Properties predicted by machine learning for known or invented materials (not first-principles results):

KRbLi6Te4 (space group P-1, no. 2)
functional: ML-r2SCAN
ε_elec from r2SCAN: 4.25

BiTa7V7ReO40 (space group P1)
functional: ML-r2SCAN
average electron effective mass: 2.26 m₀

Ba2Ta3ZnN7 (space group P4bm, no. 100), N vacancy (V_{N}), at the defect's most favorable μ limit
functional: ML-r²SCAN with HSE06 band edges
remark: further charges may be stable
defect formation energy E^f for a mid-gap Fermi level: 0.47 eV

amorphous Si38Al33Y23B6 oxide
functional: ML-r²SCAN+rVV10
remark: a learned potential made the glass
Young's modulus (Y): 93 GPa

ScB3As2W2S8 (space group P2/m)
functional: ML-r²SCAN and r²SCAN+rVV10
ε(0): 9.7

KB4CN3 (space group Pmm2)
functional: ML-r2SCAN
incompressibility: 98 GPa

Na2S(111) with a NbIr3(110) overlayer
functional: ML-r²SCAN+rVV10
remark: this method failed a lab check
ideal work of separation (W_sep): 1.25 J/m2

Ca2Lu4GaGeO10 (space group Ima2, no. 46)
functional: ML-r2SCAN
incompressibility: 126 GPa

Ca2Zr8GaSi (space group P21/c, no. 14)
functional: ML-r2SCAN
elastic shear modulus: 36.5 GPa

ScZrPdIn (space group P4mm, no. 99), (100) surface
functional: ML-r2SCAN
WF: 3.76 eV

melt-quenched amorphous Sc2O3-SiO2 (molar ratio 35.1:64.9)
functional: ML-r2SCAN
remark: a learned potential made the glass
εs: 10.2

NdNiRu (space group Imma, no. 74)
functional: ML-r2SCAN
remark: 4f levels left out
estimated band gap Eg: 0.00 eV

PbI2(0001) [4H polytype] with an YVO4(110) overlayer
functional: ML-r²SCAN+rVV10
remark: this method failed a lab check
ideal work of separation (W_sep): 0.24 J/m2

amorphous Zr0.8Be0.2O1.8 deposited on 4H-SiC
functional: ML-r²SCAN with hybrid band edges
remark: a learned potential made the glass; this method failed a lab check
electron tunneling barrier: 0.45 eV

CaAuTi (space group Imma)
functional: ML-r2SCAN
elastic shear modulus: 35.8 GPa

Pt20Al3Zr6 (space group R3, no. 146), (10-14) surface
functional: an ML model of the study of adsorption in HSE06+D4 (starting from r²SCAN's structures)
ΔE_ads(CO) at the HSE06-D4 level: -1.96 eV

Li2CeCu2S4 (space group P63/mmc)
functional: ML-r²SCAN+rVV10
formation energy: -1.30 eV per atom

LaGaO3(100) with a PtSi(011) overlayer
functional: ML-r²SCAN+rVV10
remark: this method failed a lab check
ideal work of separation (W_sep): 1.83 J/m2

K3RbHgP2 (space group Ima2, no. 46)
functional: ML-HSE06 with spin-orbit coupling
estimated band gap Eg: 1.44 eV

C13Li10Br2O (space group P21, no. 4)
functional: ML-r²SCAN+rVV10
average electron effective mass: 1.82 m₀

Ba2Mg6AlNiN7 (space group Pbca, no. 61)
functional: ML-PBEsol
estimated band gap Eg: 0.64 eV

GaCr2SiC (space group Cmcm, no. 63), (100) surface
functional: ML-r2SCAN
WF: 4.52 eV

a-Ga61Ge33Sb6
functional: ML-r²SCAN+rVV10
remark: a learned potential made the glass
Young's modulus (Y): 74 GPa

V7Sn2Ge2 (space group R3), (01-15) surface
functional: ML-r2SCAN
WF: 4.22 eV